Estimated by a model fitted to DFT

ML-estimated r²SCAN+rVV10 predicts that P42/mnm TaO2(110) on Fm-3m ScAs(100) has an ideal work of separation (W_sep) of 1.12 J m⁻². ML-estimated r²SCAN+rVV10 gives Ni(001) on ThO2(110) (fluorite structure) (remark: this method failed a lab check: a work of adhesion's change between two substrates) a separation work of 1.46 J m⁻². ML-estimated r²SCAN+rVV10 predicts that ZrB2(10-11) [P6/mmm]/LaSn3(110) [Pm-3m] has an ideal work of separation (W_sep) of 1.85 J m⁻². ML-estimated r²SCAN+rVV10 gives Pm-3m CuAu3(100) on Fm-3m NiSi2(111) an ideal work of separation (W_sep) of 2.64 J m⁻². ML-estimated r²SCAN+rVV10 predicts that NbN(10-10) [P-6m2]/TmIn3(111) [Pm-3m] has an ideal work of separation (W_sep) of 1.71 J m⁻². ML-estimated r²SCAN+rVV10 predicts that Pm-3n Mo3Si(100) on P-62m Pt2Ge(10-10) has an ideal work of separation (W_sep) of 4.4 J m⁻². ML-estimated r²SCAN+rVV10 predicts that HoTl(110) [Pm-3m]/ScGe(111) [Cmcm] has an ideal work of separation (W_sep) of 1.94 J m⁻². ML-estimated r²SCAN+rVV10 predicts that Pnma Ni2Ge(100) on Pm-3n Nb3Au(100) has an ideal work of separation (W_sep) of 3.89 J m⁻². ML-estimated r²SCAN+rVV10 gives TbMg(100) [Pm-3m]/La(0001) [P63/mmc] an ideal work of separation (W_sep) of 1.79 J m⁻². ML-estimated r²SCAN+rVV10 predicts that Ru(10-11) [P63/mmc]/4H SiC(11-20) (remark: this method failed a lab check: work of separation) has an ideal work of separation (W_sep) of 4.35 J m⁻². ML-estimated r²SCAN+rVV10 predicts that Cmcm TiSi2(010) on Fm-3m La(100) has an ideal work of separation (W_sep) of 2.79 J m⁻². ML-estimated r²SCAN+rVV10 predicts that a Ba(110) coating on IrO2(110) (remark: this method has passed no lab check, and failed one on pairs that react) has a separation work of 3.47 J m⁻². ML-estimated r²SCAN+rVV10 predicts that an Ir(111) coating on MoSi2(001) (remark: this method has passed no lab check, and failed one on pairs that react) has a separation work of 4.83 J m⁻². ML-estimated r²SCAN+rVV10 gives Mo(110) [Im-3m]/TiSb2(110) [I4/mcm] an ideal work of separation (W_sep) of 3.39 J m⁻². ML-estimated r²SCAN+rVV10 predicts that Fm-3m LiBr(100) on P4/nmm BiOCl(001) has an ideal work of separation (W_sep) of 0.4 J m⁻². ML-estimated r²SCAN+rVV10 predicts that Pnnm In4Se3(100) on F-43m AlAs(100) has an ideal work of separation (W_sep) of 1.19 J m⁻². ML-estimated r²SCAN+rVV10 gives Re(0001) on C-ended Ti3AlC(001) (antiperovskite structure) (remark: this method has passed no lab check, and failed one on pairs that react) a separation work of 4.52 J m⁻². ML-estimated r²SCAN+rVV10 gives Zn(0001) [P63/mmc]/Co2B(101) [I4/mcm] an ideal work of separation (W_sep) of 3.13 J m⁻². ML-estimated r²SCAN+rVV10 gives Y3Ge5(001) [Fdd2]/BaZrN2(001) [P4/nmm] (remark: this method failed a lab check: work of separation) an ideal work of separation (W_sep) of 0.85 J m⁻². ML-estimated r²SCAN+rVV10 gives CoAl(110) [Pm-3m]/Lu2Ti2O7(110) [Fd-3m] (remark: this method failed a lab check: work of separation) an ideal work of separation (W_sep) of 1.06 J m⁻². ML-estimated r²SCAN+rVV10 predicts that Pm-3m ScRh3(100) on R-3m CaCN2(01-12) (remark: this method failed a lab check: work of separation) has an ideal work of separation (W_sep) of 1.21 J m⁻². ML-estimated r²SCAN+rVV10 gives AuSn4(010) [Ccce]/SnO2(100) [P42/mnm] (remark: this method failed a lab check: work of separation) an ideal work of separation (W_sep) of 0.77 J m⁻². ML-estimated r²SCAN+rVV10 gives P4/nmm ZrSiSe(001) on C2/m CoGe(100) an ideal work of separation (W_sep) of 0.83 J m⁻². ML-estimated r²SCAN+rVV10 gives KF(100) [Fm-3m]/AlAs(100) [F-43m] an ideal work of separation (W_sep) of 0.67 J m⁻². ML-estimated r²SCAN+rVV10 gives P-421m BaS3(101) on C2/c PrNbO4(22-1) an ideal work of separation (W_sep) of 0.91 J m⁻². ML-estimated r²SCAN+rVV10 predicts that F-43m GaP(111)B on Fd-3m C(111) has an ideal work of separation (W_sep) of 3.7 J m⁻². ML-estimated r²SCAN+rVV10 predicts that Cu2O(110) [Pn-3m]/KBiS2(10-14) [R-3m] has an ideal work of separation (W_sep) of 1.34 J m⁻². ML-estimated r²SCAN+rVV10 predicts that BaSnO3(100) [Pm-3m]/DyCl3(001) [Cmcm] has an ideal work of separation (W_sep) of 0.26 J m⁻². ML-estimated r²SCAN+rVV10 gives IrGe4(0001) [P3121]/LaRu2(111) [Fd-3m] an ideal work of separation (W_sep) of 2.86 J m⁻². ML-estimated r²SCAN+rVV10 gives BaSe3(100) [P-421m]/YVO4(100) [I41/amd] an ideal work of separation (W_sep) of 0.39 J m⁻². ML-estimated r²SCAN+rVV10 gives Ta2B(001) [I4/mcm]/ThO2(110) [Fm-3m] (remark: this method failed a lab check: work of separation) an ideal work of separation (W_sep) of 1.4 J m⁻². ML-estimated r²SCAN+rVV10 predicts that P4/mmm TiAl(110) on P63/mmc Hf(10-10) has an ideal work of separation (W_sep) of 3.35 J m⁻².